These calculated values have been blurred a little, so none is exact

Compound & Symmetry & System & Functional & Remark & Result \\
\hline
wurtzite zinc oxide & P63mc, no. 186 & nearest-neighbor Al(Zn)–N(O) pair & approximate HSE & - & binding energy (Fermi energy at the conduction band edge, positive means attraction) 0.7 eV \\
α-quartz silica & - & nearest-neighbor Zr(Si)–Na(i) pair & approximate HSE & - & binding energy (neutral pair from neutral constituents, positive means attraction) 0.76 eV \\
monoclinic ZrO2 & P21/c & Si on Zr's site next to Si on Zr's site & approximate HSE & - & binding energy (Si(Zr)^{0} + Si(Zr)^{0} -> (Si(Zr)-Si(Zr))^{0}, positive means attraction) 0.72 eV \\
wurtzite gallium nitride & - & nearest-neighbor Ge(Ga)–O(N) pair & approximate HSE & - & binding energy (Fermi energy at the conduction band edge, positive means attraction) 0.12 eV \\
cubic gallium arsenide & - & nearest-neighbor Si(As)–Te(As) pair & approximate HSE & - & binding energy (neutral pair from neutral constituents, positive means attraction) 1.5 eV \\
sinoite (disilicon dinitride oxide) & - & nearest-neighbor Al(Si)–Va(N) pair & approximate HSE & Al_Si–v_N can rearrange into a lower defect; v_N can rearrange into a lower defect & binding energy (Al(Si)^{-1} + Va(N)^{+1} -> (Al(Si)-Va(N))^{0}, positive means attraction) 1.66 eV \\
h-boron nitride & P63/mmc, no. 194 & nearest-neighbor N(B)–H(i) pair & approximate HSE & - & binding energy (Fermi energy at mid-gap, positive means attraction) 1.52 eV \\
zinc blende cadmium telluride & F-43m, no. 216 & nearest-neighbor Ga(Cd)–In(Cd) pair & approximate HSE & - & binding energy (neutral pair from neutral constituents, positive means attraction) -0.29 eV \\
4H-SiC & P63mc & Ti on Si's site next to interstitial C & approximate HSE & - & binding energy (Ti(Si)^{0} + C(i)^{0} -> (Ti(Si)-C(i))^{0}, positive means attraction) 1.71 eV \\
β-gallium oxide & C2/m, no. 12 & nearest-neighbor Li(Ga)–Zr(Ga) pair & approximate HSE & - & binding energy (Li(Ga)^{0} + Zr(Ga)^{+1} -> (Li(Ga)-Zr(Ga))^{+1}, positive means attraction) -0.04 eV \\
α-germanium & - & nearest-neighbor Ga(Ge)–F(i) pair & approximate HSE & - & binding energy (neutral pair from neutral constituents, positive means attraction) 1.04 eV \\
monoclinic HfO2 & P21/c & Lu on Hf's site next to N on O's site & approximate HSE & the host may rearrange around Lu_Hf–N_O(+5); Lu_Hf–N_O(+5) may not be converged; N_O(+5) may not be converged & binding energy (Lu(Hf)^{0} + N(O)^{+5} -> (Lu(Hf)-N(O))^{+5}, positive means attraction) 1.08 eV \\